Machine-learning estimates, not calculations

## R-3 CaSnO3(10-14) on F-43m AlAs(110)
ML-predicted r2SCAN+rVV10 results
work of separation per unit area: 1.8 J m-2

## Rb2TeCl6(111) deposited on CaCrO4(100)
ML-predicted r2SCAN+rVV10 results
work of separation per unit area: 0.4 J m-2

## Mo3Al2C(110) deposited on TaTe4(100)
ML-predicted r2SCAN+rVV10 results
work of separation per unit area: 1.6 J m-2

## Pm-3m YZn(111) on F-43m SiC(110)
ML-predicted r2SCAN+rVV10 results
remark: this method failed a lab check: work of separation
work of separation per unit area: 3 J m-2

## BaO(100) deposited on BiCuS2(001)
ML-predicted r2SCAN+rVV10 results
work of separation per unit area: 0.6 J m-2

## PdAs2(110) deposited on Ba3SiO5(112)
ML-predicted r2SCAN+rVV10 results
remark: this method failed a lab check: work of separation
work of separation per unit area: 0.6 J m-2

## HfSe3(001) deposited on Lu2WO6(001)
ML-predicted r2SCAN+rVV10 results
work of separation per unit area: 0.5 J m-2

## GdGaO3(100) deposited on TcP3(100)
ML-predicted r2SCAN+rVV10 results
work of separation per unit area: 1.4 J m-2